Estimated by a model fitted to DFT

rutile germanium dioxide in P42/mnm, O_Ge-V_O complex; ML-predicted HSE06; binding energy (positive if they attract) (between neutral defects) 2.39 eV
4H-silicon carbide in P63mc, I_Si-Mn_i complex; ML-estimated HSE06; binding energy (positive if they attract) (I_Si(+1) + Mn_i(0) → I_Si–Mn_i(+1)) 0.98 eV
cubic ceria, C_O-Cl_i complex; ML-HSE06; binding energy (positive if they attract) (C_O(+2) + Cl_i(+1) → C_O–Cl_i(+3)) 1.22 eV
alpha-quartz silica, As_Si-Cu_i complex; ML-estimated HSE06; binding energy (positive if they attract) (As_Si(+1) + Cu_i(+2) → As_Si–Cu_i(+3)) -2.2 eV
zinc oxide, Ga_Zn-Si_O complex; ML-HSE06; binding energy (positive if they attract) (Ga_Zn(+1) + Si_O(+2) → Ga_Zn–Si_O(+3)) -0.87 eV
IGZO in P2/m, Al_In-Ti_Zn complex, alloy with ordered site occupancy; ML-predicted HSE06; binding energy (positive if they attract) (Al_In(0) + Ti_Zn(+2) → Al_In–Ti_Zn(+2)) 0.07 eV
wurtzite GaN in P63mc, Cd on Ga's site next to Zr on Ga's site; ML-predicted HSE06; binding energy (positive if they attract) (Fermi level at the conduction band's bottom) 0.57 eV
silicon, Mg_Si-H_i complex; estimated HSE06; binding energy (positive if they attract) (Mg_Si(0) + H_i(+1) → Mg_Si–H_i(+1)) 1.27 eV
ordered Hf0.5Zr0.5O2 in Pc, Te_O-Na_i complex, alloy with ordered site occupancy; ML-estimated HSE06; binding energy (positive if they attract) (Te_O(-2) + Na_i(+1) → Te_O–Na_i(-1)) 0.83 eV
alpha-alumina, Ga_Al-La_Al complex; ML-predicted HSE06; binding energy (positive if they attract) (Ga_Al(0) + La_Al(+2) → Ga_Al–La_Al(+2)) 0.18 eV
Si2N2O in Cmc21, Mg on Si's site next to Zr on Si's site; estimated HSE06; binding energy (positive if they attract) (Fermi level at the valence band's top) 0.55 eV
germanium, Sb_Ge-Na_i complex; surrogate HSE06; binding energy (positive if they attract) (Sb_Ge(+1) + Na_i(+1) + 2 e⁻ → Sb_Ge–Na_i(0)) -0.03 eV
gallium arsenide, Li_Ga-Cl_i complex; ML-HSE06; binding energy (positive if they attract) (Li_Ga(-1) + Cl_i(+1) → Li_Ga–Cl_i(0)) 1.26 eV
cubic scandium oxide in Ia-3, O_Sc-Cu_i complex; ML-estimated HSE06; binding energy (positive if they attract) (O_Sc(+1) + Cu_i(+1) → O_Sc–Cu_i(+2)) 1.16 eV
A-lanthanum oxide, Sc_La-V_O complex; ML-predicted HSE06; binding energy (positive if they attract) (Sc_La(0) + v_O(0) → Sc_La–v_O(0)) 0.12 eV
HfO2 in Pca21, Ag on Hf's site next to W on Hf's site; surrogate HSE06; binding energy (positive if they attract) (Ag_Hf(-3) + W_Hf(+2) → Ag_Hf–W_Hf(-1)) 1.43 eV
cubic yttrium oxide in Ia-3, As_O-Si_Y complex; ML-estimated HSE06; binding energy (positive if they attract) (As_O(-1) + Si_Y(+1) → As_O–Si_Y(0)) 1.89 eV
wurtzite beryllium oxide in P63mc, Ge_Be-N_O complex; ML-HSE06; binding energy (positive if they attract) (Ge_Be(0) + N_O(-1) → Ge_Be–N_O(-1)) 0.81 eV
cubic BAs in F-43m, vacancy of As next to interstitial F; surrogate HSE06; binding energy (positive if they attract) (v_As(+1) + F_i(-1) → v_As–F_i(0)) 2.89 eV
cadmium telluride, Fe_Cd-I_Te complex; ML-HSE06; binding energy (positive if they attract) (between neutral defects) 0.22 eV
bixbyite In2O3 in Ia-3, Al on In's site next to As on O's site; ML-HSE06; binding energy (positive if they attract) (Al_In(0) + As_O(+1) → Al_In–As_O(+1)) 0.85 eV
hafnium silicate in I41/amd, V_O-V_Si complex; ML-predicted HSE06; binding energy (positive if they attract) (v_O(+2) + v_Si(-1) → v_O–v_Si(+1)) 3.91 eV
calcium fluoride in Fm-3m, Sb_Ca-Ni_i complex; ML-estimated HSE06; binding energy (positive if they attract) (Sb_Ca(-3) + Ni_i(0) → Sb_Ca–Ni_i(-3)) 1.44 eV
monoclinic gallium oxide, Ti_Ga-Cu_i complex; ML-predicted HSE06; binding energy (positive if they attract) (Ti_Ga(+1) + Cu_i(+2) → Ti_Ga–Cu_i(+3)) -0.76 eV